Neural-network predictions for materials that may not exist (not calculations)

[ML-r2SCAN+rVV10] Bi6Te3Mo2Se11 (P-43m, cubic), (100) surface: ionization energy = 4.99 eV
[ML-r2SCAN] KScZrO4 (P-421m), (221) surface: ionization energy = 5.01 eV